Surrogate-model predictions for real and hypothetical materials (not calculations):

ML-HSE predicts that NaRuCl3 (No. 162) has an estimated minimum direct band gap of 2.91 eV. ML-r²SCAN gives SSb2O4 (No. 135) an estimated minimum direct band gap of 2.77 eV.